Machine-learning estimates, not calculations

1. CoAl(110) on LaInO3(100) (orthorhombic perovskite structure): estimated r²SCAN+rVV10 (remark: this method failed a lab check: a work of adhesion's change between two substrates) reversible work per unit area to separate the interface into two free surfaces 2.08 J m-2
2. film of cubic La (100) on LaSn3 (100): estimated r²SCAN+rVV10 work per unit area to separate the interface into two free surfaces 2.3 J m-2
3. Fe (110)/Sc2Si2O7 (110) interface: estimated r²SCAN+rVV10 (remark: this method failed a lab check: a work of adhesion's change between two substrates) reversible work per unit area to separate the interface into two free surfaces 1.22 J m-2
4. film of Na2S (110) on Si (110): estimated r²SCAN+rVV10 work per unit area to separate the interface into two free surfaces 0.96 J m-2